According to ML-r2SCAN+rVV10, gallium telluride (Ga$_3$Te$_2$) (P6$_3$/mmc, no. 194) has a B of 32 GPa.

According to ML-r²SCAN, TiWMn$_2$ intermetallic (R32, no. 155) has a B of 235 GPa.

At the ML-r2SCAN+rVV10 level, C5H11NO2S (C2/c) shows a B of 12 GPa.

At the ML-r²SCAN level, Al$_3$InSnTe$_2$S$_4$ (Cc, no. 9) shows a B of 24 GPa.

According to ML-r²SCAN, calcium iridium nitride (Ca$_4$IrN$_4$) (P-1, no. 2) has a B of 88 GPa.

At the ML-r2SCAN+rVV10 level, yttrium indium titanium selenide (Y$_3$In$_3$TiSe$_8$) (R-3m, no. 166) shows a B of 37 GPa.

At the ML-r2SCAN+U level, Hg$_2$Ca$_2$TeF$_6$ (Fd-3m, no. 227) shows a B of 67 GPa.

At the ML-r²SCAN level, Zn3Ir9W4 (Imm2) shows a B of 303 GPa.

At the ML-r²SCAN level, lanthanum yttrium selenide (LaY$_4$Se$_5$) (C2/m, no. 12) shows a B of 79 GPa.

At the ML-r²SCAN level, Lu3Ga4Si2 (C2/m) shows a B of 87 GPa.

At the ML-r²SCAN level, Hf$_5$Ti$_5$Al$_3$Zn$_2$ intermetallic (Immm, no. 71) shows a B of 113 GPa.

According to ML-r²SCAN, Tb$_2$Ta$_{12}$PtRh intermetallic (P1, no. 1) has a B of 175 GPa.

At the ML-r²SCAN level, barium lead titanium oxide (BaPbTi$_2$O$_6$) (C2/c, no. 15) shows a B of 48 GPa.

According to ML-r²SCAN, palladium iridium fluoride (Pd$_2$IrF$_6$) (C2/m, no. 12) has a B of 26 GPa.

At the ML-r²SCAN level, tantalum niobium boride (TaNb$_2$B$_6$) (P6/mmm, no. 191) shows a B of 301 GPa.

At the ML-r²SCAN level, Nd3ZrAl12Ni2 (P312) shows a B of 91 GPa.